# Neural-network predictions for real and hypothetical materials (not simulated directly)

## RbCaAsO4 in P-4b2
ML-HSE results
predicted band gap: 5.8 eV

## a-SiO₂–HfY interface
ML-r²SCAN results
remark: a learned potential made the glass; this method failed a lab check
effective work function: 3.2 eV

## Ta4BeB3 in Amm2, (001) surface
ML-r²SCAN results
surface energy: 3.6 J/m²

## Sr2TiO4 in Pbam
ML-r²SCAN results
energy of formation: -3.2 eV per atom

## GeMo₂N₄ in #119
ML-r²SCAN results
predicted band gap: 0.0 eV

## amorphous zirconium-yttrium (69 at.% Zr and 31 at.% Y)
ML-r²SCAN results
remark: a learned potential made the glass
density: 5.8 g/cm³

## alpha-gallium germanium telluride, As replacing Te
ML-HSE results
remark: further charges may be stable
transition level above valence band (0/-1): 0.0 eV

## glassy La₂₂Si₁₀.₂Al₅.₇O₆₂
ML-r²SCAN results
remark: a learned potential made the glass
formation energy: -3.5 eV/atom

## radium strontium manganese oxide (RaSrMn₁₀O₂₀) in #198
ML-r2SCAN+U results
mean electron mass: 6 electron masses

## intermetallic Hf₆FeIn₂ (11-20) in #189
ML-r²SCAN results
work function: 3.9 eV

## Mg₃Ca₂As₂P₄ in #59
ML-r²SCAN results
static permittivity: 14

## amorphous Si27Te58Se15
ML-r²SCAN results
remark: a learned potential made the glass
static dielectric constant: 11